orthorhombic Bi$_2$MoO$_6$ (#41), O vacancy diffusion, ion charge: -2, path: the easiest by ML-HSE06 on a learned potential's paths => diffusion barrier 0.4 eV
amorphous As95Ta5 oxide by ML-DFT-r2SCAN (remark: a learned potential made the glass) => E$_{form}$ -1.8 eV per atom
orthorhombic KCuSc$_2$S$_4$ (#63) by ML-DFT-r2SCAN => B$_0$ 67 GPa
amorphous Pd–Zr (57 at.% Pd and 43 at.% Zr) by ML-DFT-r2SCAN (remark: a learned potential made the glass) => E$_{form}$ -0.6 eV per atom
monoclinic ordered CuGa$_{0.5}$In$_{1.5}$PSe$_2$ (#5) by ML-r2SCAN+rVV10 => modulus of elasticity in shear 29 GPa
zinc telluride–In$_{0.1875}$Al$_{0.8125}$As$_{0.5}$Sb$_{0.5}$ heterointerface, (001) orientation, at the in-plane lattice constant of GaSb by ML-HSE06 with spin–orbit coupling (remark: this method failed a lab check) => E$_v$(ZnTe) - E$_v$(In$_{0.1875}$Al$_{0.8125}$As$_{0.5}$Sb$_{0.5}$) -0.2 eV
cubic Cu$_2$O(SeO$_3$) (#198) by ML-r2SCAN0 => low-frequency dielectric constant 8
orthorhombic Ca$_2$SiAg$_3$BPt$_7$ (#65), neutral V$_{\mathrm{Ca}}$ defect, Ca-rich by ML-DFT-r2SCAN => formation energy E$_f$ 3.8 eV
Sr$_x$Pb$_{1-x}$ZrO$_3$ (x = 0.5)–La$_x$Y$_{1-x}$LuO$_3$ (x = 0.5) heterointerface, (001) orientation, at the in-plane lattice constant of LaYO$_3$ by an ML model of a dielectric-dependent hybrid with spin–orbit coupling (remark: this method failed a lab check) => E$_v$(Sr$_{0.5}$Pb$_{0.5}$ZrO$_3$) - E$_v$(La$_{0.5}$Y$_{0.5}$LuO$_3$) 0.3 eV
Al3In4Cl18F (P-1) by ML-DFT-r2SCAN => modulus of elasticity in shear 4.1 GPa
monoclinic NaPrP$_2$S$_6$ (#14) by ML-DFT-HSE06 (remark: 4f levels left out) => estimated E$_g$ 3.7 eV
nickel monoaluminide (110) on top of zinc oxide (11−20) by ML-r2SCAN+rVV10 with HSE06 band edges => electron injection barrier -0.1 eV